Compound & Space group & Method & Onset of direct absorption at 1 per μm [eV] \\
\hline
NaAlPH & P6$_{3}$mc, #186 & ML-r2SCAN shifted to the HSE06 gap & 3.8 \\
Ca$_{2}$ZnSe$_{2}$F$_{2}$ & P-4m2, #115 & ML-r2SCAN shifted to the HSE06 gap & 3.3 \\